ML-r2SCAN with HSE06 band edges predicts that O on Ga's site in Ga2O3 (space group P61) (in the growth that favours it most) (remark: further charges may be stable) has a midgap formation energy of 5.78 eV.
ML-r2SCAN with HSE06 band edges predicts that a fluorine atom occupying an oxygen lattice site (F_O) in cubic HfV2O7 (space group No. 205) (growth conditions giving the lowest defect formation energy) (remark: further charges may be stable) has a midgap formation energy of -0.34 eV.
ML-r2SCAN with HSE06 band edges predicts that an antimony atom occupying a germanium lattice site (Sb_Ge) in tetragonal CuAlGeS4 (space group No. 82) (growth conditions giving the lowest defect formation energy) (remark: further charges may be stable) has a midgap formation energy of 1.28 eV.
ML-r2SCAN+rVV10 with HSE06 band edges gives a sulfur-on-barium antisite (S_Ba) in Ruddlesden-Popper Ba2ZrS4 (growth conditions giving the lowest defect formation energy) (remark: further charges may be stable) a midgap formation energy of 1.76 eV.
an ML model of the study of a defect (r2SCAN+rVV10, against HSE06's band edges, with one trapped carrier's self-interaction removed) gives a sodium atom occupying a cadmium lattice site (Na_Cd) in tetragonal Cd4As2Se (space group No. 122) (remark: further charges may be stable) a ΔHf of the defect at EF = E_VBM + Eg/2 in its most favorable growth limit of 1.03 eV.
an ML model of the study of a defect (r2SCAN, against HSE06's band edges) gives a lithium atom occupying a beryllium lattice site (Li_Be) in rhombohedral CdBe3S4 (space group No. 160) (remark: further charges may be stable) a ΔHf of the defect at EF = E_VBM + Eg/2 in its most favorable growth limit of -0.71 eV.
ML-r2SCAN with HSE06 band edges gives a titanium atom occupying a silicon lattice site (Ti_Si) in orthorhombic BeSiAsP (space group No. 24) (growth conditions giving the lowest defect formation energy) (remark: further charges may be stable) a midgap formation energy of 1.71 eV.
ML-r2SCAN with HSE06 band edges gives a nitrogen atom occupying an antimony lattice site (N_Sb) in cubic Na3SbO3 (space group No. 217) (growth conditions giving the lowest defect formation energy) (remark: further charges may be stable) a midgap formation energy of 4.38 eV.
ML-r2SCAN with HSE06 band edges gives a chlorine atom occupying an oxygen lattice site (Cl_O) in monoclinic CaBi2O4 (space group No. 15) (growth conditions giving the lowest defect formation energy) (remark: further charges may be stable) a midgap formation energy of 0.84 eV.
ML-r2SCAN with HSE06 band edges predicts that Si on Ti's site in TiSi2O6 (space group C2/c) (in the growth that favours it most) (remark: further charges may be stable) has a midgap formation energy of 1.06 eV.
ML-r2SCAN with HSE06 band edges gives interstitial sulfur (S_i) in orthorhombic Cd2ZnS3 (space group No. 36) (growth conditions giving the lowest defect formation energy) (remark: further charges may be stable) a midgap formation energy of 1.62 eV.
an ML model of the study of a defect (r2SCAN, against HSE06's band edges) predicts that Nb on Hf's site in SrHfS3 (space group Pnma) (remark: further charges may be stable) has a ΔHf of the defect at EF = E_VBM + Eg/2 in its most favorable growth limit of 0.60 eV.
ML-r2SCAN+rVV10 with HSE06 band edges predicts that an indium vacancy (V_In) in trigonal Mg2In2S5 (space group No. 164) (growth conditions giving the lowest defect formation energy) (remark: further charges may be stable) has a midgap formation energy of 1.59 eV.
ML-r2SCAN with HSE06 band edges gives B on Si's site in Sr2Si (space group Pnma) (in the growth that favours it most) (remark: further charges may be stable) a midgap formation energy of 2.03 eV.
ML-r2SCAN with HSE06 band edges predicts that Mg on Ga's site in BiGaIr2S6 (space group P21/m) (in the growth that favours it most) (remark: further charges may be stable) has a midgap formation energy of 0.55 eV.
ML-r2SCAN with HSE06 band edges predicts that a platinum-on-magnesium antisite (Pt_Mg) in rhombohedral MgPtF6 (space group No. 148) (growth conditions giving the lowest defect formation energy) (remark: further charges may be stable) has a midgap formation energy of 0.84 eV.